Estimated by a model fitted to DFT

monoclinic BiVO$_{4}$(11$\bar{1}$) on top of CaF$_{2}$(111) by surrogate r2SCAN+rVV10 -> interface separation energy 0.4 J/m²
Im-3m Ir3Ge7(110) on R-3m RbLaS2(0001) by surrogate r2SCAN+rVV10 (remark: this method failed a lab check: work of separation) -> interface separation energy 0.3 J/m²
TbAs(100) on top of PtSn(10$\bar{1}$0) by surrogate r2SCAN+rVV10 -> interface separation energy 1.2 J/m²
Sr(111) on Mg-ended MgB2(0001) (aluminium diboride structure) by surrogate r2SCAN+rVV10 (remark: this method has passed no lab check, and failed one on pairs that react) -> work of interfacial separation per unit area 1.1 J/m²
CoGe$_{2}$(110) on top of Tm(10$\bar{1}$0) by surrogate r2SCAN+rVV10 -> interface separation energy 3.6 J/m²
Cs$_{2}$PtC$_{2}$(10$\bar{1}$0) on top of Ba$_{2}$TiSi$_{2}$O$_{8}$(100) by surrogate r2SCAN+rVV10 -> interface separation energy 0.5 J/m²
Nb(110)/Si$_{3}$N$_{4}$(0001) (α-silicon nitride structure) interface by surrogate r2SCAN+rVV10 (remark: this method failed its lab check) -> work of interfacial separation per unit area 3 J/m²
Ti(0001) on top of Zr$_{5}$Si$_{3}$(0001) by surrogate r2SCAN+rVV10 -> interface separation energy 4.1 J/m²